These calculated values have been blurred a little, so none is exact.

If approximate PBE0 is used for the Vac_Zn–Li_Zn complex in wurtzite zinc monoxide (P63mc) (remark: Li_Zn–v_Zn(+1) can rearrange into a lower defect), the resulting (1+/0) thermodynamic transition level above the valence band edge is 0.68 eV.
Based on approximate r2SCAN+rVV10 with HSE06 band edges, the conduction band lineup (top layer measured from the bottom layer) for a MoSSe/MoSeTe van der Waals heterostructure is estimated at about -0.05 eV.
What does approximate HSE give for the Eb for F_O^{1-} + P_Si^{1+} -> (F_O–P_Si)^{0} (positive if bound) of the P_Si–F_O complex in sinoite (disilicon dinitride oxide)? about 2.11 eV.
Approximate HSE Eb for Fermi level at the host's own trapped hole's level (positive if bound) for the Ta_Zr–La_Zr complex in monoclinic zirconium(IV) oxide (P21/c) (remark: the host may rearrange around La_Zr–Ta_Zr(+2); the host may rearrange around La_Zr(+2)): 0.34 eV.
For reference, the approximate r²SCAN interfacial segregation energy (Ge bulk reference) for P in place of Ge or Si at the interface of Ge on Si(111) (1.95×10¹⁴ per cm²) is -0.37 eV.
Estimated (0/1−) thermodynamic transition level above the valence band edge for the Zr_Al–Zr_Al complex in wurtzite aluminium nitride (approximate HSE): 4.1 eV.
Going by approximate r2SCAN+rVV10, the work of adhesion for bilayer Bi should be about 0.28 J/m^2.
With the approximate r²SCAN functional, the 2D migration barrier in the (0 0 1) plane for interstitial Ge diffusion in moly disulfide (P63/mmc, bulk 2H, doubly positive) (remark: r2SCAN's barrier changed by -0.16 eV from the smaller supercell to the larger, so it may not be converged in the cell's size) works out to about 1.50 eV.
Q: What is the approximate r2SCAN+rVV10 interfacial work of separation for a PbSe(110)/SrTa2O6(001) stack? A: about 0.71 J/m^2.
We report the approximate r2SCAN (VASP, relaxed, spin orbit: False) segregation energy with respect to a bulk site for sample 25 of the junction between amorphous Ti0.50Si0.50 and the underlying Si with one Sn atom in an interstice of the film (site 2, coordination shell of 2 Ti and 7 Si) as 0.5 eV.
The table lists the approximate r2SCAN with HSE06 band edges p-type Schottky barrier height for the 6H-SiC(000-1)/YB12 interface (remark: this method failed its lab check) as about 2.0 eV.
